# Machine-learning estimates for real and hypothetical materials (not calculations)

When amorphous B66Ta34 oxide is calculated with ML-r2SCAN with HSE06's shift (remark: a learned potential made the glass; this method failed a lab check), the refractive index at 633 nm is 1.760.
We ran ML-r2SCAN with HSE06's shift on SiZrTiON glass (27.1 at.% Si, 6 at.% Zr, 4.5 at.% Ti, 36.1 at.% O and 26.2 at.% N) (remark: a learned potential made the glass; this method failed a lab check) and found that its refractive index at 633 nm is 1.969.